# Properties predicted by machine learning for possibly hypothetical materials

crystal, symmetry, case, functional, remark, result
Ag7Au4Sb, C2/m, -, ML-r2SCAN, -, ΔH_f -0.01 eV per atom
Fm-3m PbTe(100) on F-43m BeS(100), -, -, ML-r²SCAN+rVV10, this method failed a lab check, work per unit area to separate the interface into two free surfaces 0.51 J/m^2
Al2Mo4O9, P321, -, ML-r²SCAN+U, -, bulk modulus B_0 212 GPa
K4Ba4Sb4HfSn3O24, I4mm, -, ML-r2SCAN, -, bulk modulus B_0 149 GPa
BiCu3O4, P-1, (10-1) face, ML-r²SCAN+rVV10, -, surface energy per unit area 0.74 J/m^2
Pd in Ru at 600 K, -, -, ML-r2SCAN, -, Gibbs energy of GB segregation -0.38 eV
orthorhombic BaMgF4(010) deposited on AgScS2(101) (I-42d), -, -, ML-r²SCAN+rVV10 with HSE06 band edges, -, valence band offset ΔE_v (positive if lower in AgScS2) -4.63 eV
PdVTe2, Pmna, (010) face, an ML model of the study of adsorption in HSE06+D4 (starting from r²SCAN's structures), -, CO adsorption energy (HSE06+D4) -0.36 eV